ML estimates for real and hypothetical materials.

We ran ML-r2SCAN on HgZn3Si4As8 in P2221 and found that its shear modulus is 44.5 GPa.